Estimates for ideal, clean interfaces

{"compound": "YbIn(100) [Pm-3m] grown on Mg3NF3(100) [Pm-3m]", "method": "ML-r²SCAN+rVV10", "remark": "this method failed a lab check: work of separation", "work of separation per unit area [J m-2]": 0.85}
{"compound": "TiGa3(001) [I4/mmm] grown on NiGe(001) [Pnma]", "method": "ML-r²SCAN+rVV10", "work of separation per unit area [J m-2]": 2.6}
{"compound": "MnAl(001) [P4/mmm] grown on Bi2O2Se(112) [I4/mmm]", "method": "ML-r²SCAN+rVV10", "remark": "this method failed a lab check: work of separation", "work of separation per unit area [J m-2]": 1.87}
{"compound": "F-43m NiMnSb(111) on Fd-3m ZrMo2(111)", "method": "ML-r²SCAN+rVV10", "work of separation per unit area [J m-2]": 4.04}
{"compound": "Fm-3m NiSi2(110) on P63/mmc Ti2GaC(0001)", "method": "ML-r²SCAN+rVV10", "work of separation per unit area [J m-2]": 4.38}
{"compound": "Ti2AlC(0001) [P63/mmc] grown on PbO(100) [Pbcm]", "method": "ML-r²SCAN+rVV10", "remark": "this method failed a lab check: work of separation", "work of separation per unit area [J m-2]": 1.48}
{"compound": "BaAg5(0001) [P6/mmm] grown on TaGe2(0001) [P6222]", "method": "ML-r²SCAN+rVV10", "work of separation per unit area [J m-2]": 2.01}
{"compound": "CuAlS2(101) [I-42d] grown on Bi2Al4O9(100) [Pbam]", "method": "ML-r²SCAN+rVV10", "work of separation per unit area [J m-2]": 0.48}